Estimated by a model fitted to DFT

{"formula": "beta-Si3N4", "sg": "P63/m", "case": "Ta on Si's site next to interstitial O", "xc": "surrogate HSE", "remark": "shallow levels aren't counted", "charge-state transition level (-2/-1) referenced to the VBM [eV]": 5.18}
{"formula": "4H-CSi", "case": "defect pair of a vanadium atom occupying a silicon lattice site and an antimony atom occupying a carbon lattice site", "xc": "surrogate HSE", "remark": "shallow levels aren't counted", "charge-state transition level (+1/+2) referenced to the VBM [eV]": 0.78}
{"formula": "anatase (O2Ti)", "case": "F_i–Cu_Ti pair", "xc": "estimated HSE", "remark": "shallow levels aren't counted", "charge-state transition level (-4/-2) referenced to the VBM [eV]": 2.06}
{"formula": "HfSiO4", "sg": "I41/amd", "case": "Te on O's site next to a vacancy of O", "xc": "ML-predicted HSE", "remark": "shallow levels aren't counted", "charge-state transition level (0/+2) referenced to the VBM [eV]": 3.67}
{"formula": "BN", "sg": "F-43m, cubic", "case": "P_N–Al_B pair", "xc": "ML-predicted HSE", "remark": "shallow levels aren't counted", "charge-state transition level (+1/+2) referenced to the VBM [eV]": 0.57}
{"formula": "monoclinic HfO2", "sg": "P21/c", "case": "In on Hf's site next to interstitial N", "xc": "surrogate HSE", "remark": "shallow levels aren't counted", "charge-state transition level (-4/-2) referenced to the VBM [eV]": 3.92}
{"formula": "zinc-blende AsGa", "sg": "F-43m, cubic", "case": "V_As–Sr_Ga pair", "xc": "ML-estimated HSE", "remark": "shallow levels aren't counted", "charge-state transition level (0/+2) referenced to the VBM [eV]": 0.29}
{"formula": "α-quartz O2Si", "sg": "P3_221, trigonal", "case": "V_O–Be_Si pair", "xc": "ML-HSE", "remark": "shallow levels aren't counted", "charge-state transition level (+1/+2) referenced to the VBM [eV]": 0.39}
{"formula": "α-Al2O3", "sg": "R-3c, rhombohedral", "case": "defect pair of vanadium at an interstitial site and a silicon atom occupying an aluminum lattice site", "xc": "ML-estimated HSE", "remark": "shallow levels aren't counted", "charge-state transition level (+1/+2) referenced to the VBM [eV]": 5.51}
{"formula": "bixbyite In2O3", "sg": "Ia-3, cubic", "case": "Cu_i–V_In pair", "xc": "estimated HSE", "remark": "shallow levels aren't counted", "charge-state transition level (-1/0) referenced to the VBM [eV]": 1.84}
{"formula": "cassiterite (O2Sn)", "case": "Te_O–Be_Sn pair", "xc": "ML-predicted HSE", "remark": "shallow levels aren't counted", "charge-state transition level (+4/+5) referenced to the VBM [eV]": 0.53}
{"formula": "CuAu-I ordered In0.5Ga0.5As", "sg": "P-4m2, tetragonal", "case": "In_i–Nb_Ga pair, alloy in an ordered configuration", "xc": "surrogate HSE", "remark": "shallow levels aren't counted", "charge-state transition level (+1/+2) referenced to the VBM [eV]": 0.19}